Estimates for ideal, clean interfaces

Within estimated r2SCAN+rVV10, P63/mmc NiSb(0001) on Fm-3m LaMg3(111) is found to have a work of separation (WoS) of 3.06 J/m2.
thortveitite-type lutetium pyrosilicate (110)/tetragonal barium titanate (100) was studied in estimated r2SCAN+rVV10, where its work of separation (WoS) equals 1.55 J/m2.
tetragonal tantalum dioxide (110)/monoclinic Pt₃Si(110) was studied in estimated r2SCAN+rVV10, where its work of separation (WoS) equals 1.89 J/m2.
Within estimated r2SCAN+rVV10, orthorhombic IrGe(001)/hexagonal magnesium telluride (101̄0) (remark: this method failed a lab check: work of separation) is found to have a work of separation (WoS) of 0.94 J/m2.
scandium(0001)/strontium fluoride (110) (fluorite type) was studied in estimated r2SCAN+rVV10 (remark: this method failed a lab check: a work of adhesion's change between two substrates), where its interfacial cleavage energy equals 0.84 J/m2.
Within estimated r2SCAN+rVV10, monoclinic Gd₃BiO₃(100)/cubic cesium chloride (110) is found to have a work of separation (WoS) of 0.73 J/m2.
rutile-type iridium oxide (100)/trigonal thulium oxysulfide (0001) was studied in estimated r2SCAN+rVV10 (remark: this method failed a lab check: work of separation), where its work of separation (WoS) equals 2.24 J/m2.
tetragonal V₈N(100)/tetragonal lanthanum copper oxysulfide (001) was studied in estimated r2SCAN+rVV10 (remark: this method failed a lab check: work of separation), where its work of separation (WoS) equals 2.8 J/m2.
Within estimated r2SCAN+rVV10, orthorhombic Pb₂OClF(010)/cubic cesium fluoride (100) is found to have a work of separation (WoS) of 0.17 J/m2.
Within estimated r2SCAN+rVV10, hafnium(0001)/diniobium carbide (011̄2) (anti-CdI2 type) (remark: this method has passed no lab check, and failed one on pairs that react) is found to have an interfacial cleavage energy of 3.77 J/m2.
Within estimated r2SCAN+rVV10, cubic ruthenium aluminide (100)/orthorhombic calcium scandate (001) (remark: this method failed a lab check: work of separation) is found to have a work of separation (WoS) of 1.99 J/m2.
P63/mmc Ru(0001) on P63/mmc Cr2AlC(0001) was studied in estimated r2SCAN+rVV10, where its work of separation (WoS) equals 5.97 J/m2.
Within estimated r2SCAN+rVV10, P63/mcm Hf5Ge3(10-10) on Pm-3m TlBr(110) (remark: this method failed a lab check: work of separation) is found to have a work of separation (WoS) of 1.48 J/m2.
tetragonal tungsten disilicide (101)/trigonal tantalum hemicarbide (101̄0) was studied in estimated r2SCAN+rVV10, where its work of separation (WoS) equals 4.83 J/m2.
trigonal tantalum hemicarbide (011̄1)/cubic ZrMo₂(111) was studied in estimated r2SCAN+rVV10, where its work of separation (WoS) equals 4.95 J/m2.
P63mc MoN(10-10) on Pnma PdGe(011) was studied in estimated r2SCAN+rVV10, where its work of separation (WoS) equals 1.97 J/m2.
R-3m SmSI(0001) on I41/a SrZnF4(001) was studied in estimated r2SCAN+rVV10, where its work of separation (WoS) equals 0.28 J/m2.
Pnma Co2Si(001) on Ia-3 Sc2O3(110) was studied in estimated r2SCAN+rVV10 (remark: this method failed a lab check: work of separation), where its work of separation (WoS) equals 2.05 J/m2.
Within estimated r2SCAN+rVV10, P63/mmc Zr(10-11) on I4/mmm TiGa3(101) is found to have a work of separation (WoS) of 3.41 J/m2.
orthorhombic Ir₂Si(100)/hexagonal zirconium(0001) was studied in estimated r2SCAN+rVV10, where its work of separation (WoS) equals 5.85 J/m2.
Within estimated r2SCAN+rVV10, D88 pentatitanium trisilicide (101̄0)/spinel magnesium scandium sulfide (110) (remark: this method failed a lab check: work of separation) is found to have a work of separation (WoS) of 2.31 J/m2.
Within estimated r2SCAN+rVV10, rhombohedral HgIn(112̄0)/half-Heusler ZrCoBi(100) (remark: this method failed a lab check: work of separation) is found to have a work of separation (WoS) of 1.74 J/m2.
cubic FeCo(110)/cubic SiC₂N₄(110) was studied in estimated r2SCAN+rVV10 (remark: this method failed a lab check: work of separation), where its work of separation (WoS) equals 0.78 J/m2.
Within estimated r2SCAN+rVV10, Pm-3m YMg(100) on P-3m1 Er2O2Se(01-11) (remark: this method failed a lab check: work of separation) is found to have a work of separation (WoS) of 1.81 J/m2.
Within estimated r2SCAN+rVV10, P63/mmc Os(10-10) on Cmcm CrB(010) is found to have a work of separation (WoS) of 5.81 J/m2.
rhombohedral alumina(011̄2)/silica(100) (I4̄2d) was studied in estimated r2SCAN+rVV10, where its work of separation (WoS) equals 2.12 J/m2.
rhombohedral barium hexafluorosilicate (101̄0)/tetragonal tribarium silicate (001) was studied in estimated r2SCAN+rVV10, where its work of separation (WoS) equals 0.79 J/m2.
Within estimated r2SCAN+rVV10, monoclinic zirconia(111)/scheelite-type CaZnF₄(112) is found to have a work of separation (WoS) of 1.26 J/m2.
Within estimated r2SCAN+rVV10, cobalt(0001)/Si-terminated titanium silicon carbide (0001) (312 MAX type) (remark: this method has passed no lab check, and failed one on pairs that react) is found to have an interfacial cleavage energy of 4.44 J/m2.
Within estimated r2SCAN+rVV10, tetragonal zinc phosphide (001)/cubic barium stannate (100) is found to have a work of separation (WoS) of 1.09 J/m2.
hexagonal Nb₃S₄(112̄0)/indium monoselenide (0001) (P6̄m2) was studied in estimated r2SCAN+rVV10 (remark: this method failed a lab check: work of separation), where its work of separation (WoS) equals 0.23 J/m2.
potassium(110)/calcium oxide (110) (rock salt type) was studied in estimated r2SCAN+rVV10 (remark: this method failed a lab check: a work of adhesion's change between two substrates), where its interfacial cleavage energy equals 0.63 J/m2.